Surrogate-model predictions

Sn(100) on La2SiO5(100) (X1 oxyorthosilicate structure) by ML-predicted r²SCAN+rVV10 (remark: this method failed a lab check: a work of adhesion's change between two substrates) => interfacial work of separation 0.67 J/m²